Estimated by a model fitted to DFT

ML-predicted HSE06 gives the Ge<sub>Be</sub>-F<sub>O</sub> complex in wurtzite BeO (P6<sub>3</sub>mc) a binding energy (positive if they attract) (Fermi level at the conduction band's bottom) of 1.44 eV.
ML-predicted HSE06 gives the O<sub>i</sub>-Sc<sub>Si</sub> complex in 4H-CSi (P6<sub>3</sub>mc) a binding energy (positive if they attract) (Sc_Si(0) + O_i(+1) → Sc_Si–O_i(+1)) of 1.5 eV.
ML-HSE06 gives the Na<sub>Al</sub>-C<sub>Al</sub> complex in α-Al<sub>2</sub>O<sub>3</sub> a binding energy (positive if they attract) (C_Al(+1) + Na_Al(0) → C_Al–Na_Al(+1)) of 1.69 eV.
ML-HSE06 gives the Sc<sub>Si</sub>-Ge<sub>Si</sub> complex in α-quartz O<sub>2</sub>Si a binding energy (positive if they attract) (Ge_Si(0) + Sc_Si(+1) → Ge_Si–Sc_Si(+1)) of 0.17 eV.
ML-predicted HSE06 predicts that the Mn<sub>i</sub>-As<sub>N</sub> complex in w-AlN has a binding energy (positive if they attract) (As_N(0) + Mn_i(-1) → As_N–Mn_i(-1)) of 0.49 eV.
ML-HSE06 gives the Te<sub>Se</sub>-P<sub>Zn</sub> complex in zinc-blende SeZn a binding energy (positive if they attract) (between neutral defects) of 0.46 eV.
surrogate HSE06 predicts that the Fe<sub>i</sub>-Mo<sub>Ga</sub> complex in monoclinic Ga<sub>2</sub>O<sub>3</sub> has a binding energy (positive if they attract) (Mo_Ga(0) + Fe_i(+1) → Mo_Ga–Fe_i(+1)) of 0.21 eV.
surrogate HSE06 predicts that the W<sub>Hf</sub>-W<sub>Hf</sub> complex in polar orthorhombic HfO<sub>2</sub> (Pca2<sub>1</sub>) has a binding energy (positive if they attract) (W_Hf(0) + W_Hf(0) → W_Hf–W_Hf(0)) of 0.23 eV.
surrogate HSE06 predicts that the Na<sub>i</sub>-F<sub>i</sub> complex in diamond cubic Si (Fd-3m) has a binding energy (positive if they attract) (F_i(+1) + Na_i(+1) → F_i–Na_i(+2)) of -0.15 eV.
surrogate HSE06 predicts that the F<sub>i</sub>-La<sub>Zr</sub> complex in monoclinic ordered Hf<sub>0.5</sub>Zr<sub>0.5</sub>O<sub>2</sub> (Pc) (long-range-ordered alloy) has a binding energy (positive if they attract) (La_Zr(0) + F_i(0) → La_Zr–F_i(0)) of 1.51 eV.
ML-HSE06 predicts that interstitial N next to interstitial O in monoclinic ZrO2 (P21/c) has a binding energy (positive if they attract) (N_i(+2) + O_i(+1) → N_i–O_i(+3)) of 0.84 eV.
ML-predicted HSE06 predicts that the Ge<sub>Zn</sub>-Al<sub>Zn</sub> complex in B4 OZn has a binding energy (positive if they attract) (Al_Zn(+1) + Ge_Zn(0) → Al_Zn–Ge_Zn(+1)) of -0.02 eV.
ML-predicted HSE06 gives the H<sub>i</sub>-W<sub>B</sub> complex in c-BN a binding energy (positive if they attract) (W_B(0) + H_i(-1) → W_B–H_i(-1)) of 1.99 eV.
ML-estimated HSE06 gives the Li<sub>i</sub>-Ge<sub>Sc</sub> complex in cubic O<sub>3</sub>Sc<sub>2</sub> (Ia-3) a binding energy (positive if they attract) (between neutral defects) of 2.85 eV.
estimated HSE06 gives the N<sub>S</sub>-In<sub>Mo</sub> complex in 2H-MoS<sub>2</sub> (P6<sub>3</sub>/mmc) a binding energy (positive if they attract) (between neutral defects) of 0.26 eV.
estimated HSE06 predicts that the Ge<sub>C</sub>-Bi<sub>C</sub> complex in cubic diamond (C) has a binding energy (positive if they attract) (Bi_C(+1) + Ge_C(0) → Bi_C–Ge_C(+1)) of -2.04 eV.
estimated HSE06 predicts that Ba on Ga's site next to Zn on Ga's site in zinc-blende GaAs (F-43m) has a binding energy (positive if they attract) (Ba_Ga(-1) + Zn_Ga(-1) → Ba_Ga–Zn_Ga(-2)) of -0.19 eV.
ML-HSE06 gives the O<sub>P</sub>-Nb<sub>Ga</sub> complex in 3C-GaP a binding energy (positive if they attract) (Nb_Ga(0) + O_P(+1) → Nb_Ga–O_P(+1)) of 0.9 eV.
ML-HSE06 gives the Ni<sub>W</sub>-Na<sub>W</sub> complex in 2H-S<sub>2</sub>W a binding energy (positive if they attract) (Na_W(-1) + Ni_W(-1) → Na_W–Ni_W(-2)) of 0.74 eV.
surrogate HSE06 predicts that B on Cd's site next to interstitial Cl in zinc-blende CdTe (F-43m) has a binding energy (positive if they attract) (B_Cd(+1) + Cl_i(-1) → B_Cd–Cl_i(0)) of 0.56 eV.
ML-estimated HSE06 predicts that the N<sub>i</sub>-Al<sub>In</sub> complex in bixbyite In<sub>2</sub>O<sub>3</sub> (Ia-3) has a binding energy (positive if they attract) (Al_In(0) + N_i(+2) → Al_In–N_i(+2)) of 0.77 eV.
estimated HSE06 gives P on Ge's site next to interstitial Li in diamond-cubic Ge (Fd-3m) a binding energy (positive if they attract) (P_Ge(+1) + Li_i(+1) → P_Ge–Li_i(+2)) of -0.38 eV.
surrogate HSE06 gives Ga on Al's site next to interstitial C in zinc-blende AlAs (F-43m) a binding energy (positive if they attract) (Ga_Al(0) + C_i(+2) → Ga_Al–C_i(+2)) of 0.19 eV.
surrogate HSE06 gives O on N's site next to interstitial Cu in wurtzite GaN (P63mc) a binding energy (positive if they attract) (Fermi level at the valence band's top) of -1.12 eV.